Rough figures, taken from calculations and perturbed at random.

When the S–Ca complex (S_N–Ca_Ga) in wurtzite GaN is treated with approximate r²SCAN, the lowest energy found relative to the nearest-neighbour configuration for defects 3.73 Å apart in charge state 0 is about -0.10 eV.
The approximate r²SCAN prediction for the lowest energy found relative to the nearest-neighbour configuration for defects 4.89 Å apart in charge state 0 of the La–F complex (La_Hf–F_O) in hafnon (HfSiO4) is 0.7 eV.
Approximate r²SCAN | the Sn–B complex (Sn_Ge–B_Ge) in zincblende Si0.5Ge0.5 (an ordered alloy) (remark: B_Ge–Sn_Ge(-1) can rearrange into a lower defect) | lowest energy found relative to the nearest-neighbour configuration for defects 5.55 Å apart in charge state -1 | 0.2 eV
With the approximate r²SCAN functional, the lowest energy found relative to the nearest-neighbour configuration for defects 5.67 Å apart in charge state -2 for the Zn–Be complex (Zn_Ga–Be_Ga) in zincblende GaAs (F-43m, cubic) works out to about 0.0 eV.
For the lowest energy found relative to the nearest-neighbour configuration for defects 4.54 Å apart in charge state +3 of Sc on Ga's site next to a vacancy of N in wurtzite GaN (P63mc), approximate r²SCAN yields about 0.0 eV.
The value we adopt for the approximate r²SCAN lowest energy found relative to the nearest-neighbour configuration for defects 4.27 Å apart in charge state -1 of the Ta–C complex (Ta_Zr–C_O) in monoclinic ZrO2 (P21/c, monoclinic) is 0.83 eV.
For an arsenic–aluminum divacancy (V_As–V_Al) in zincblende AlAs, approximate r²SCAN gives the lowest energy found relative to the nearest-neighbour configuration for defects 4.71 Å apart in charge state 0 as 2.03 eV.
The approximate r²SCAN functional places the lowest energy found relative to the nearest-neighbour configuration for defects 4.24 Å apart in charge state -3 for the Ga–C complex (Ga_Hf–C_O) in ordered Hf0.5Zr0.5O2 (Pc, monoclinic, an ordered alloy) at about 0.5 eV.
For reference, the approximate r²SCAN lowest energy found relative to the nearest-neighbour configuration for defects 4.45 Å apart in charge state -3 for the La–C complex (La_Hf–C_O) in baddeleyite-type HfO2 is -0.48 eV.
The approximate r²SCAN number for the lowest energy found relative to the nearest-neighbour configuration for defects 5.45 Å apart in charge state -2 of the In–Al complex (In_Si–Al_Si) in diamond cubic Si is about -0.44 eV.
For the lowest energy found relative to the nearest-neighbour configuration for defects 3.68 Å apart in charge state +2 of the Si–F complex (Si_Sc–F_O) in cubic Sc2O3, approximate r²SCAN yields 0.5 eV.
Approximate r²SCAN lowest energy found relative to the nearest-neighbour configuration for defects 4.47 Å apart in charge state -1 for the In–Be complex (In_Ga–Be_Ga) in β-Ga2O3: 0.12 eV.
Checked the approximate r²SCAN lowest energy found relative to the nearest-neighbour configuration for defects 4.54 Å apart in charge state +1 for the Si–As complex (Si_Ga–As_N) in wurtzite GaN (P63mc, hexagonal) and got -0.10 eV.
Estimated lowest energy found relative to the nearest-neighbour configuration for defects 4.56 Å apart in charge state -1 for the Ge–Ga complex (Ge_Zr–Ga_Zr) in monoclinic ZrO2 (P21/c, monoclinic) (approximate r²SCAN): about 0.3 eV.
Method: approximate r²SCAN; property: lowest energy found relative to the nearest-neighbour configuration for defects 4.92 Å apart in charge state 0; structure: the Ta–N complex (Ta_Hf–N_O) in monoclinic HfO2 (P21/c, monoclinic); value: about 0.5 eV.
In the case of the Se–P complex (Se_S–P_S) in molybdenite (MoS2) (P63/mmc, hexagonal) (remark: P_S–Se_S(-1) has its parts in two layers), the lowest energy found relative to the nearest-neighbour configuration for defects 4.77 Å apart in charge state -1 from approximate r²SCAN is -0.05 eV.
The lowest energy found relative to the nearest-neighbour configuration for defects 3.49 Å apart in charge state -3 obtained with approximate r²SCAN for the vacancy–F complex (V_Ti–F_O) in rutile (TiO2) (remark: sensitive to the host's soft mode; F_O–v_Ti can rearrange into a lower defect) is about 0.5 eV.
In the case of the Zr–Ti complex (Zr_Al–Ti_Al) in wurtzite AlN, the lowest energy found relative to the nearest-neighbour configuration for defects 4.37 Å apart in charge state +2 from approximate r²SCAN is about -0.13 eV.
